Al4SiO4 (Pnma), (011) surface plane; ML-DFT (r2SCAN); IP 5.03 eV
Ba2Hg(BO3)2 (Aea2), (311) surface; ML-DFT (r2SCAN); IP 4.82 eV
Cu2TiO4 (I4_1/a), (110) surface plane; ML-r²SCAN+U; IP 6.19 eV
ReH2F (P4/n), (110) surface plane; ML-r²SCAN+rVV10; IP 5.42 eV
BAsO4 (C222_1), (011) surface plane; ML-DFT (r2SCAN); IP 8.68 eV
Cu2MoO4 (P4/nbm), (110) surface plane; ML-r²SCAN+U; IP 5.67 eV
PbTi(BiO3)2 (R-3), (0001) surface plane; ML-r²SCAN+rVV10; IP 4.73 eV
CaCl2 (Fm-3m), (111) surface plane; ML-DFT (r2SCAN); IP 7.75 eV
H2SiCO (I2_12_12_1), (102) surface plane; ML-DFT (r2SCAN); IP 5.81 eV
CsGaTe2 (I4/mcm), (110) surface plane; ML-r²SCAN+rVV10; IP 3.05 eV
ordered InAs0.25P0.75 (R-3), (0001) surface plane; ML-r²SCAN+rVV10; IP 5.22 eV
BaCrO4 (P21/c), (11-1) surface; ML-r²SCAN+rVV10; IP 7.24 eV